Estimates for ideal, clean interfaces

* P4/nmm LaSF(101) on Im-3 IrP3(100): ML-r²SCAN+rVV10 ideal work of separation 1.23 J/m^2
* YAlO3 (110) [Pnma]/SrGeTeO6 (0001) [P312]: ML-r²SCAN+rVV10 ideal work of separation 1.8 J/m^2
* Ar (111) [Fm-3m]/In6WO12 (0001) [R-3]: ML-r²SCAN+rVV10 ideal work of separation 0.16 J/m^2
* FeCo (110) [Pm-3m]/LaSn3 (100) [Pm-3m]: ML-r²SCAN+rVV10 ideal work of separation 2.91 J/m^2
* TaAs2 (20-1) [C2/m]/Rh2P (111) [Fm-3m]: ML-r²SCAN+rVV10 ideal work of separation 2.25 J/m^2
* ScTe (10-10) [P6_3/mmc]/KTbS2 (0001) [R-3m]: ML-r²SCAN+rVV10 (remark: this method failed a lab check: work of separation) ideal work of separation 0.29 J/m^2
* NiSb2 (010) [Pnnm]/CaZnF4 (101) [I4_1/a]: ML-r²SCAN+rVV10 (remark: this method failed a lab check: work of separation) ideal work of separation 0.41 J/m^2
* BaTe3 (100) [P-42_1m]/SrMg2As2 (0001) [P-3m1]: ML-r²SCAN+rVV10 ideal work of separation 0.64 J/m^2
* Nb2C (100) [Pnma]/CaSnF6 (11-20) [R-3]: ML-r²SCAN+rVV10 (remark: this method failed a lab check: work of separation) ideal work of separation 2.94 J/m^2
* P6/mmm YB2(11-20) on R-3m PtCoO2(11-20): ML-r²SCAN+rVV10 ideal work of separation 3.03 J/m^2
* Nb5Se4 (110) [I4/m]/SrY2O4 (001) [Pnma]: ML-r²SCAN+rVV10 (remark: this method failed a lab check: work of separation) ideal work of separation 0.87 J/m^2
* Fe (110) [Im-3m]/Y5Si3 (10-10) [P6_3/mcm]: ML-r²SCAN+rVV10 ideal work of separation 3.49 J/m^2